{"formula": "Sc3RuC4 on GaP(001)", "xc": "ML-r²SCAN with HSE06 band edges", "remark": "this method failed a lab check", "electron barrier [eV]": 0.87}
{"formula": "Ta2Se on Si(111)", "xc": "ML-r²SCAN with HSE06 band edges", "remark": "this method failed a lab check", "electron barrier [eV]": 0.40}
{"formula": "film of MgAg on AlGaN2(10-10)", "xc": "ML-r²SCAN with HSE06 band edges", "remark": "this method failed a lab check", "electron barrier [eV]": 2.07}
{"formula": "film of Ti2In5 on Ge(100)", "xc": "ML-r²SCAN with HSE06 band edges", "remark": "this method failed a lab check", "electron barrier [eV]": 0.53}
{"formula": "film of Pt2Si on GaP(100)", "xc": "ML-r²SCAN with HSE06 band edges", "remark": "this method failed a lab check", "electron barrier [eV]": 1.33}
{"formula": "Bi on c-BN(110)", "xc": "ML-r²SCAN with HSE06 band edges", "remark": "this method failed a lab check", "electron barrier [eV]": 2.21}
{"formula": "film of PdBi2 on 3C-SiC(110)", "xc": "ML-r²SCAN with HSE06 band edges", "remark": "this method failed a lab check", "electron barrier [eV]": 0.66}
{"formula": "film of V3Rh on 6H-SiC(0001)", "xc": "ML-r²SCAN with HSE06 band edges", "remark": "this method failed a lab check", "electron barrier [eV]": 0.85}
{"formula": "film of PdTe2 on ZnO(0001)", "xc": "ML-r²SCAN with HSE06 band edges", "remark": "this method failed a lab check", "electron barrier [eV]": -0.49}
{"formula": "film of W2B on Si(111)", "xc": "ML-r²SCAN with HSE06 band edges", "remark": "this method failed a lab check", "electron barrier [eV]": 0.52}
{"formula": "HfNi2Si2 on InAs(110)", "xc": "ML-r²SCAN with HSE06 band edges", "remark": "this method failed a lab check", "electron barrier [eV]": -0.47}
{"formula": "film of Nb2Se3 on 4H-SiC(0001)", "xc": "ML-r²SCAN with HSE06 band edges", "remark": "this method failed a lab check", "electron barrier [eV]": 0.61}
{"formula": "film of ErPt3 on InAs(100)", "xc": "ML-r²SCAN with HSE06 band edges", "remark": "this method failed a lab check; 4f levels left out", "electron barrier [eV]": -0.37}
{"formula": "film of V2AlC on ZnO(0001)", "xc": "ML-r²SCAN with HSE06 band edges", "remark": "this method failed a lab check", "electron barrier [eV]": -0.56}
{"formula": "film of Mo3Os on Si(111), with segregated Pt", "xc": "ML-r²SCAN with HSE06 band edges", "remark": "this method failed a lab check", "electron barrier [eV]": 0.61}
{"formula": "film of PtTe on Si(110), with segregated Cl", "xc": "ML-r²SCAN with HSE06 band edges", "remark": "this method failed a lab check", "electron barrier [eV]": 0.58}